ML-HSE06 + spin-orbit coupling predicts that the InGaAs (In content 6.25%)–In₀.₀₆₂₅Al₀.₈₇₅Ga₀.₀₆₂₅As heterointerface on GaP(001) (remark: this method failed a lab check) has a hole barrier from the first layer into the second of 0.5 eV.
ML-r²SCAN gives VSn2 on diamond(110) an interface energy of 3.8 J/m².
ML-DD-RSH-CAM gives S_Na in NaAlP₂S₆ (C2, monoclinic) (remark: further charges may be stable) a transition level above valence band (+1/0) of 1.6 eV.
ML-r²SCAN+rVV10 gives the CoAl(110)–AlPO₄(101̄2) (berlinite structure) interface (remark: this method failed a lab check) a work of separation of 0.7 J/m².